Estimates for ideal, clean interfaces

surrogate r2SCAN+rVV10 gives a L21 Co2FeAl (100)/rhombohedral NaTmS2 (10-14) stack (remark: this method failed a lab check: work of separation) an interface separation energy of 2.01 J m⁻².
surrogate r2SCAN+rVV10 predicts that a rhombohedral RbLuO2 (10-14)/orthorhombic CaTiO3 (100) stack has an interface separation energy of 0.88 J m⁻².
surrogate r2SCAN+rVV10 gives an orthorhombic Zr3AlN (021)/tetragonal K2PtCl4 (001) stack (remark: this method failed a lab check: work of separation) an interface separation energy of 1.43 J m⁻².
surrogate r2SCAN+rVV10 gives a L12 NbIr3 (100)/cubic YP (100) stack an interface separation energy of 3.89 J m⁻².
surrogate r2SCAN+rVV10 gives a M-LiTa3O8 (110)/rhombohedral GeTe (11-20) stack an interface separation energy of 0.43 J m⁻².
surrogate r2SCAN+rVV10 predicts that a cubic SrPd2 (100)/tetragonal YSi2 (001) stack has an interface separation energy of 3.15 J m⁻².
surrogate r2SCAN+rVV10 gives a η′-Cu6Sn5 (100)/ferroelectric orthorhombic ZrO2 (110) stack (remark: this method failed a lab check: work of separation) an interface separation energy of 0.98 J m⁻².
surrogate r2SCAN+rVV10 gives I4/mcm CuAl2(101) on Cmcm BaZnOS(010) (remark: this method failed a lab check: work of separation) an interface separation energy of 0.68 J m⁻².